Estimates, from a fitted model

compound | ML-estimated lattice constant a [Å]
hexagonal Gd₂Ho₆Ru [P-62m, hexagonal] | 9.8
hexagonal CaAs₀.₈₅Sb₀.₁₅ [P-62m, hexagonal] | 10.2
TmSe4P [I41/acd] | 10.5
tetragonal H₂C₄S₂BrN₂ [P4₂/mmc, tetragonal] | 8.1
tetragonal GdAl₅Co [P4/mmm, tetragonal] | 4.38
Sr3Er2Cl2O5 [I4/mmm] | 4.14
LiBi2AuO5 [P-4b2] | 7.8
tetragonal ErMgS [I4/mmm, tetragonal] | 4.03
cubic CuLa₂.₈₅Zr₀.₁₅NI [I2₁3, cubic] | 10.1
tetragonal CeNi₈Ge₄Au [I4/mcm, tetragonal] | 8.3
cubic Nb₀.₉Hf₀.₁ [Im-3m, cubic] | 4.76
hexagonal NbS₀.₄₄Se₁.₅₆ [P6₃/mmc, hexagonal] | 3.39
cubic Zn₀.₄₂₂Ga₀.₄₁₃S₀.₉₄Se₀.₀₆ [F-43m, cubic] | 5.76
tetragonal YTbV₂S₈ [I4₁/amd, tetragonal] | 8.8
Heusler YInPd₂ | 6.6
rhombohedral In₇BCl₁₂ [R-3, rhombohedral] | 13.3
tetragonal Rb₁.₅₄Mg₀.₃₈Ti₇.₆₂O₁₆ [I4/m, tetragonal] | 10.2
hexagonal Pt₀.₂₁Re₀.₇₉ [P6₃/mmc, hexagonal] | 3.07
rhombohedral Ge₀.₄₇Sn₀.₅₃Sb₂Te₄ [R-3m, rhombohedral] | 4.27
tetragonal Co₂Ge₄Pd [I4/mmm, tetragonal] | 4.79
trigonal YPPbO₅ [P3₁21, trigonal] | 7.9
cubic TbAl₃Os [Pm-3m, cubic] | 6.4
cubic Eu₀.₈Ba₀.₂O [Fm-3m, cubic] | 5.73
Gd3Tm5O12 [Ia-3d] | 11.5